Estimated by a model fitted to DFT

- BaZnF4(110) [Cmc2_1] on C(111) [Fd-3m]: surrogate r2SCAN+rVV10 work of separation W_sep 1.2 J m-2
- Co(111) [Fm-3m] on IrO2(110) [P4_2/mnm]: surrogate r2SCAN+rVV10 work of separation W_sep 2.75 J m-2
- Na(100) [Im-3m] on ThNi2(0001) [P6/mmm]: surrogate r2SCAN+rVV10 work of separation W_sep 1.57 J m-2
- NiSi(111) [Pnma] on CuTe(001) [Pmmn]: surrogate r2SCAN+rVV10 work of separation W_sep 1.21 J m-2
- Re(0001) on a MgO(001) substrate: surrogate r2SCAN+rVV10 (remark: this method failed a lab check: a work of adhesion's change between two substrates) work of separation W_sep 0.94 J m-2
- HfC(100) [Fm-3m] on TiW(110) [Fd-3m] [bcc (110)]: surrogate r2SCAN+rVV10 work of separation W_sep 3.65 J m-2
- P21/c LaTaO4(100) on Pnma Na2S5(110): surrogate r2SCAN+rVV10 work of separation W_sep 0.52 J m-2
- RuB2(110) [Pmmn] on RbTbSe2(0001) [R-3m]: surrogate r2SCAN+rVV10 (remark: this method failed a lab check: work of separation) work of separation W_sep 0.54 J m-2
- DyH2(111) [Fm-3m] on RbLuSe2(0001) [R-3m]: surrogate r2SCAN+rVV10 (remark: this method failed a lab check: work of separation) work of separation W_sep 0.16 J m-2
- PdSb2(100) [Pa-3] on Mo2N(001) [I4_1/amd]: surrogate r2SCAN+rVV10 work of separation W_sep 1.9 J m-2
- Be(0001) [P6_3/mmc] on AgI(100) [F-43m]: surrogate r2SCAN+rVV10 (remark: this method failed a lab check: work of separation) work of separation W_sep 0.66 J m-2
- Ru7B3(10-10) [P6_3mc] on HgCdO2(11-1) [C2/m]: surrogate r2SCAN+rVV10 (remark: this method failed a lab check: work of separation) work of separation W_sep 1.88 J m-2
- NdS2(100) [P2_1/c] on Cu3NbSe4(100) [P-43m]: surrogate r2SCAN+rVV10 work of separation W_sep 0.97 J m-2
- CuGaSe2(101) [I-42d] on MgCl2(0001) [P-3m1]: surrogate r2SCAN+rVV10 work of separation W_sep 0.15 J m-2
- Au(110) [Fm-3m] on LiZn(110) [Fd-3m]: surrogate r2SCAN+rVV10 work of separation W_sep 2.72 J m-2
- Pnma PtSi(101) on Pnma IrGe(101): surrogate r2SCAN+rVV10 work of separation W_sep 3.39 J m-2
- Fm-3m AcH2(111) on P3121 BiPO4(0001): surrogate r2SCAN+rVV10 (remark: this method failed a lab check: work of separation) work of separation W_sep 1.81 J m-2
- Al4CO4(110) [Cmc2_1] on GeO2(101) [P4_2/mnm]: surrogate r2SCAN+rVV10 work of separation W_sep 1.71 J m-2
- Sc(0001) on a BeO(10−10) substrate: surrogate r2SCAN+rVV10 (remark: this method failed a lab check: a work of adhesion's change between two substrates) work of separation W_sep 1.01 J m-2
- WC(11-20) [P-6m2] on La(110) [Fm-3m]: surrogate r2SCAN+rVV10 work of separation W_sep 3.71 J m-2
- Fm-3m BaF2(110) on Fm-3m Cs2TeCl6(110): surrogate r2SCAN+rVV10 work of separation W_sep 0.16 J m-2
- YSb(100) [Fm-3m] on NbC(100) [Fm-3m]: surrogate r2SCAN+rVV10 work of separation W_sep 1.02 J m-2
- Sc5Ge3(0001) [P6_3/mcm] on AgScSe2(0001) [P-3m1]: surrogate r2SCAN+rVV10 (remark: this method failed a lab check: work of separation) work of separation W_sep 2.49 J m-2
- Ni(111) on LaGaO3(120) (orthorhombic perovskite structure): surrogate r2SCAN+rVV10 (remark: this method failed a lab check: a work of adhesion's change between two substrates) work of separation W_sep 1.54 J m-2
- MoSi2(101) [I4/mmm] on BeO2H2(011) [P2_12_12_1]: surrogate r2SCAN+rVV10 (remark: this method failed a lab check: work of separation) work of separation W_sep 0.71 J m-2
- MnSb(10-10) [P6_3/mmc] on YNi2(110) [Fd-3m]: surrogate r2SCAN+rVV10 work of separation W_sep 2.7 J m-2
- P4/mbm Nb3B2(100) on P6/mmm ScB2(10-11): surrogate r2SCAN+rVV10 work of separation W_sep 4.13 J m-2
- CuPd(110) on an OsB2(210) substrate: surrogate r2SCAN+rVV10 (remark: this method has passed no lab check, and failed one on pairs that react) work of separation W_sep 3.28 J m-2
- Sn(101) [I4_1/amd] on LaMg3(110) [Fm-3m]: surrogate r2SCAN+rVV10 work of separation W_sep 1.82 J m-2
- Al(001) on a Ta2C(01−12) substrate: surrogate r2SCAN+rVV10 (remark: this method has passed no lab check, and failed one on pairs that react) work of separation W_sep 3.3 J m-2
- V(110) on a PbWO4(101) substrate: surrogate r2SCAN+rVV10 (remark: this method failed a lab check: a work of adhesion's change between two substrates) work of separation W_sep 2.14 J m-2
- Cmcm ZrSi2(010) on R-3m CaUO4(01-12): surrogate r2SCAN+rVV10 (remark: this method failed a lab check: work of separation) work of separation W_sep 2.26 J m-2